Within ML-r2SCAN, SnTiO3 in R3m is found to have an electron polaron mass of 4.1 m_e.
AuAl5S8 in P-42m was studied in ML-r2SCAN+rVV10 and r2SCAN, where its electron polaron mass equals 0.50 m_e.
Within ML-r2SCAN+rVV10 and r2SCAN, Mg4BeTe5 in I-4 is found to have an electron polaron mass of 0.402 m_e.
MgNiIn2F6 in Fm-3m was studied in ML-r2SCAN, where its electron polaron mass equals 1.47 m_e.
FrH2AsO4 in Pbcn was studied in ML-r2SCAN, where its electron polaron mass equals 1.09 m_e.
Within ML-r2SCAN+rVV10 and r2SCAN, Tl2NbSCl5 in I4mm is found to have an electron polaron mass of 2.90 m_e.
Within ML-r2SCAN+rVV10 and r2SCAN, Tl2GeO3 in P-1 is found to have an electron polaron mass of 0.70 m_e.
Li2CdSiPo4 in Pmn2_1 was studied in ML-r2SCAN, where its electron polaron mass equals 0.133 m_e.
La2ZrO5 in C2/c was studied in ML-r2SCAN, where its electron polaron mass equals 2.05 m_e.
Ca5Sc4Cu6Ge3Se20 in R32 was studied in ML-r2SCAN, where its electron polaron mass equals 1.06 m_e.
K2BeCr7H7S16 in Pnma was studied in ML-r2SCAN, where its electron polaron mass equals 3.10 m_e.
Within ML-r2SCAN+rVV10 and r2SCAN, Cs4CdBi2Cl12 in R-3m is found to have an electron polaron mass of 1.31 m_e.
Sn16Ge3PdSe30O10 in P-1 was studied in ML-r2SCAN, where its electron polaron mass equals 0.75 m_e.
Within ML-r2SCAN+rVV10 and r2SCAN, CaHBr in P4/nmm is found to have an electron polaron mass of 0.91 m_e.
Within ML-r2SCAN+rVV10 and r2SCAN, Fr2Cs7Ba7NaAs8 in P21/c is found to have an electron polaron mass of 0.366 m_e.
Ag2MgSiS4 in Pmn2_1 was studied in ML-r2SCAN, where its electron polaron mass equals 0.281 m_e.